Values estimated by a neural network for real and hypothetical materials:

* In0.5Ga0.5P/In0.625Al0.25Ga0.125As0.25P0.75 on Ge(110): ML-HSE06 + spin-orbit coupling (remark: this method failed a lab check) valence-band offset (In$_{0.5}$Ga$_{0.5}$P minus In$_{0.625}$Al$_{0.25}$Ga$_{0.125}$As$_{0.25}$P$_{0.75}$) -0.14 eV
* Zn2Fe2Dy [C2/m]: ML-DFT (r2SCAN) room-temperature resistivity 36.6 uOhm cm
* In$_{0.25}$Ga$_{0.75}$As$_{0.8125}$Sb$_{0.1875}$/InAlP (81.25% In) heterojunction, (001) orientation, at the in-plane lattice constant of Si$_{0.375}$Ge$_{0.625}$: ML-HSE06 + spin-orbit coupling (remark: this method failed a lab check) valence-band offset (In$_{0.25}$Ga$_{0.75}$As$_{0.8125}$Sb$_{0.1875}$ minus In$_{0.8125}$Al$_{0.1875}$P) 0.86 eV
* Ba$_2$HfO$_4$ [No. 139], V$_{Ba}$ migration, ion charge: 2, path: the easiest: ML-HSE06 on a learned potential's paths migration energy barrier 1.66 eV
* Co$_4$Sn$_3$Ge$_3$Te$_6$ [No. 148]: ML-DFT (r2SCAN) G 59 GPa
* amorphous Si50Al28Na22 oxide: ML-r²SCAN with HSE06's shift (remark: a learned potential made the glass; this method failed a lab check) predicted E$_{Tauc}$ 6.22 eV
* tetragonal W$_2$B(101)/cubic K$_2$Se(111) stack: ML-r²SCAN+rVV10 with HSE06 band edges (remark: this method failed a lab check) n-type Schottky barrier 0.07 eV
* HfIn$_2$ [No. 123]: ML-DFT (r2SCAN) G 46.6 GPa
* C11H11NO3S2 [P21], neutral O vacancy, O-rich: ML-DFT (r2SCAN) energy of formation 2.00 eV
* Zn$_6$Cd$_2$Hg$_3$GeS$_{12}$ [No. 121]: ML-DFT (PBEsol) bulk elastic modulus 65 GPa
* Cu$_3$Au(111) bonded to TiAl-terminated Ti$_3$AlC(001): ML-r²SCAN+rVV10 (remark: this method failed a lab check) work of separation (WoS) 3.05 J m⁻²
* glassy germanium-tellurium (55 at.% Ge and 45 at.% Te): ML-r²SCAN+rVV10 (remark: a learned potential made the glass) formation energy E$_f$ 0.10 eV atom⁻¹
* BeCd3Te4 [I-42m], (001) surface, from the bulk band edges: ML-r²SCAN+rVV10 ionization energy 5.20 eV
* amorphous Al45Sr27Hf15Nb13 oxynitride with 35% N: ML-r²SCAN+rVV10 (remark: a learned potential made the glass) mass per unit volume 4.87 g/cm³
* GeUS$_2$ [No. 15]: ML-r²SCAN+rVV10 m$_h$* 2.25 m_0
* MgGeAsP [No. 9], evaluated at temperature T = 300 K: ML-DFT (r2SCAN) monoisotopic lattice thermal conductivity 15.8 W/m-K
* Li$_2$AlLuS$_4$ [No. 82]: an ML model of a calculation of effective masses (r²SCAN on HSE06's structure, without spin-orbit coupling) mean hole effective mass m$_h$* 1.47 m_0
* RaLa2PtO5 [P4/mbm], temperature: 300: ML-DFT (r2SCAN) mean κ$_{lat}$ at room temperature with no phonon–isotope scattering (r2SCAN phonon BTE) 2.60 W/m-K
* hexagonal Ta$_2$GaC(0001) with a rhombohedral SrSn$_2$As$_2$(0001) overlayer: ML-r²SCAN+rVV10 (remark: this method failed a lab check) work of interfacial separation 1.99 J m⁻²
* Mn3PdGe3 [Pnma], (001) surface: ML-DFT (r2SCAN) electron work function 4.39 eV
* BaSb2F12 [P-1], Te on Sb's site, in the growth that favours it most: ML-r²SCAN+rVV10 with HSE06 band edges (remark: further charges may be stable) defect formation energy at mid-gap 0.13 eV
* H$_2$Mo$_2$O$_3$ [No. 166]: ML-r²SCAN+D4 G 55 GPa
* glassy Ta-Al-La-O (cation ratio Ta:Al:La = 59:30:11): ML-DFT (r2SCAN) (remark: a learned potential made the glass) energy of formation -3.08 eV atom⁻¹
* Fm-3m HfB12(111) on P-3m1 TiS2(0001): ML-r²SCAN+rVV10 with HSE06 band edges (remark: this method failed a lab check) n-type Schottky barrier 0.24 eV
* BaSi2O5 [C2/c], Cl on O's site, in the growth that favours it most: ML-r²SCAN with HSE06 band edges (remark: further charges may be stable) defect formation energy at mid-gap 1.06 eV
* Cs$_2$PdIBr$_6$ [No. 139]: ML-r²SCAN+rVV10 bulk elastic modulus 18.7 GPa
* amorphous Zr58Nb30Hf12 oxide: ML-DFT (r2SCAN) (remark: a learned potential made the glass) static relative permittivity 23.2
* NaFe$_2$As$_2$ [No. 139]: ML-DFT (r2SCAN) plasma frequency ω$_p$ 1.66 eV
* KEuGdH$_6$ [No. 2]: ML-DFT (r2SCAN) effective mass of electrons 1.12 m_0
* HgTaO$_2$N [No. 26]: ML-DFT (r2SCAN) electronic part of the relative permittivity (ε$_{el}$) 7.12
* Sr$_2$ScSbN$_4$ [No. 13]: ML-r²SCAN+rVV10 heat of formation -1.04 eV atom⁻¹
* Ga$_2$InAsSe$_3$ [No. 8]: ML-hybrid DFT (HSE06) predicted band-gap energy 1.15 eV